A fitted model's guesses for materials that may not exist (not simulated directly).

Cu3SbS3 [P21/c] by ML-r²SCAN+rVV10 => mean linear CTE at 300 K 14.2 ppm/K
AlVO4 [I41/amd] by ML-r²SCAN, quasi-harmonic to first order => r²SCAN orientation-averaged coefficient of linear thermal expansion at 300 K 5.2 ppm/K
Ca4IrSe6 [P-3] by ML-r²SCAN => mean linear CTE at 300 K 15.5 ppm/K
Mg₅Rb₂P₄ [Cmcm] by ML-r²SCAN, quasi-harmonic to first order => r²SCAN orientation-averaged coefficient of linear thermal expansion at 300 K 16.0 ppm/K
Ni₂Mn₃ [R3̄m] by ML-r²SCAN, quasi-harmonic to first order => r²SCAN orientation-averaged coefficient of linear thermal expansion at 300 K 13.2 ppm/K
GaNaGe [P4/nmm] by ML-r²SCAN, quasi-harmonic to first order => r²SCAN orientation-averaged coefficient of linear thermal expansion at 300 K 23.4 ppm/K
Cs2RbF3 [I4/mmm] by ML-r²SCAN, quasi-harmonic to first order => r²SCAN orientation-averaged coefficient of linear thermal expansion at 300 K 29.7 ppm/K
ULi₆S₆ [R3̄m] by ML-r²SCAN+rVV10 => mean linear CTE at 300 K 21.5 ppm/K
fergusonite NbGdO₄ by ML-r²SCAN, quasi-harmonic to first order => r²SCAN orientation-averaged coefficient of linear thermal expansion at 300 K 10.4 ppm/K
GaPO4 [C2221] by ML-r²SCAN => mean linear CTE at 300 K 8.3 ppm/K
Ga₁₈Y₃BN₂₂ [C2/m] by ML-r²SCAN => mean linear CTE at 300 K 4.6 ppm/K
Mg2GeO4 [I-42d] by ML-r²SCAN, quasi-harmonic to first order => r²SCAN orientation-averaged coefficient of linear thermal expansion at 300 K 1.3 ppm/K
Co₂MgO₄ [P4₁22] by ML-r²SCAN, quasi-harmonic to first order => r²SCAN orientation-averaged coefficient of linear thermal expansion at 300 K 6.0 ppm/K
Ga₄CdNa₂SiSe₁₀ [I4̄2m] by ML-r²SCAN+rVV10 => mean linear CTE at 300 K 11.0 ppm/K
Sn₃Zr₂S₅ [P3m1] by ML-r²SCAN => mean linear CTE at 300 K 14.0 ppm/K
Ti₁₄Ta₂₅Sc₁₄N [C2/m] by ML-r²SCAN, quasi-harmonic to first order => r²SCAN orientation-averaged coefficient of linear thermal expansion at 300 K 7.4 ppm/K
Al₂CdSe₄ [Pc] by ML-r²SCAN, quasi-harmonic to first order => r²SCAN orientation-averaged coefficient of linear thermal expansion at 300 K 8.1 ppm/K
ZnBe₇Te₈ [F4̄3m] by ML-r²SCAN+rVV10 => mean linear CTE at 300 K 8.1 ppm/K
GaMo₃ [Pmna] by ML-r²SCAN => mean linear CTE at 300 K 6.4 ppm/K
TeV₄S₈ [P6₃/mmc] by ML-r²SCAN, quasi-harmonic to first order => r²SCAN orientation-averaged coefficient of linear thermal expansion at 300 K 13.1 ppm/K
Mg₇Sr₆Cs₅ [P3̄m1] by ML-r²SCAN, quasi-harmonic to first order => r²SCAN orientation-averaged coefficient of linear thermal expansion at 300 K 26.1 ppm/K
GaTi₁₀Sr₂Si₉ [R3̄m] by ML-r²SCAN, quasi-harmonic to first order => r²SCAN orientation-averaged coefficient of linear thermal expansion at 300 K 9.2 ppm/K
La5Pt2N4 [C2/m] by ML-r²SCAN => mean linear CTE at 300 K 9.6 ppm/K
LaCuOTe [P21/m] by ML-r²SCAN => mean linear CTE at 300 K 14.7 ppm/K
Li₈Na₃KO₆ [Cmcm] by ML-r²SCAN => mean linear CTE at 300 K 23.1 ppm/K
B₂CO [Pm] by ML-r²SCAN, quasi-harmonic to first order => r²SCAN orientation-averaged coefficient of linear thermal expansion at 300 K 3.2 ppm/K
NiB2 [Fm-3m] by ML-r²SCAN => mean linear CTE at 300 K 8.0 ppm/K
CoBO₃ [R3̄c] by ML-r²SCAN, quasi-harmonic to first order => r²SCAN orientation-averaged coefficient of linear thermal expansion at 300 K 5.0 ppm/K
Zn3SnBi8Se6O18 [P42/mnm] by ML-r²SCAN => mean linear CTE at 300 K 7.7 ppm/K
Be₃Sb₂P₄ [I4̄m2] by ML-r²SCAN => mean linear CTE at 300 K 6.1 ppm/K
NbTi₂TaN₂ [P4/nmm] by ML-r²SCAN, quasi-harmonic to first order => r²SCAN orientation-averaged coefficient of linear thermal expansion at 300 K 5.8 ppm/K